To the reader: each result here is what a machine-learned model estimates the named functional would give, not a calculation or measurement. Some random noise has been added.

Density functional theory with ML-r2SCAN puts the bulk-to-interface transfer energy (dopant energy at the best interface site minus that in the semiconductor) for the Cu/Ge(110) interface with interstitial Au (remark: an idealized interface) at about -2.3 eV.
Going by ML-HSE06, the pair binding energy (neutral charge states, negative if unbound) for F on the Si sublattice next to a single Co interstitial in Si (Fd-3m) should be 2.4 eV.
Going by ML-HSE06, the attachment energy (one extra neutral interstitial joining a neutral cluster, positive if bound) for Si (Fd-3m) containing an interstitial Sc atom attached to a dopant-vacancy complex of composition SbV should be 3.2 eV.
When the Sn(100)/Ga-ended 211 MAX-type Ti2GaC(0001) stack with Cl at a coverage of 0.40 ML between the layers (remark: not checked against measurements) is treated with ML-r2SCAN, the work of separation is about 0.27 J/m².
The short answer is that the ML-r2SCAN separation energy per unit area (after relaxation, impurity kept on the side that minimizes the energy) for the Au(111)/B-type pentoxide-type Nb2O5(111) stack with C at an areal density of 4.0 nm^-2 between the layers (remark: not checked against measurements) is about 0.0 J/m2.
At the ML-HSE06 level, the binding energy (energy released when two neutral defects form a neutral pair) for Nb at a site normally held by In next to the Cu_i defect in zinc-blende InP is 0.1 eV.
As for one B atom in an interstitial position at the interface that SiGe(110) forms with HfIr3 (remark: an idealized interface), the segregation energy (negative when the best interface site is more stable than a site inside the semiconductor) with ML-r2SCAN comes out at -5.4 eV.
The ML-HSE06 value of the interstitial detachment energy (cost of moving the added interstitial far from the cluster, all species neutral) for the Nb_i defect attached to a complex of one vacancy and two S on adjoining lattice sites in silicon is about 2.3 eV.
The entry for interstitial Mn attached to the dopant-decorated vacancy B4V in germanium records the ML-HSE06 neutral-interstitial binding energy as 3.6 eV.
For reference, the ML-HSE06 defect-defect binding energy for a pair of adjacent defects in zinc-blende GaP comprising the Zr-on-Ga substitution and the N interstitial (remark: all defects neutral) is 2.9 eV.
Property: pair binding energy; system: the nearest-neighbour configuration of Zn at an interstitial site and Cl at an interstitial site in rutile SnO2 (remark: all defects neutral); ML-HSE06 value: 1.90 eV.
Note on interstitial C and an extra N atom between lattice sites on neighbouring sites in Si (Fd-3m) (remark: all defects neutral): defect-pair binding energy with ML-HSE06 is 2.8 eV.
For a system consisting of a single C interstitial immediately neighbouring Cu substituting for Mo in bulk 2H-MoS2, the ML-HSE06 pairing energy (isolated neutral defects minus neutral pair, positive if bound) is 1.8 eV.
